Formula; Space group; Method; εs
Y2CuAc4O10; P21/c; ML-r2SCAN and HSE06; 24.8
Mg2GeO4; Fd-3m; ML-PBEsol+U; 8.3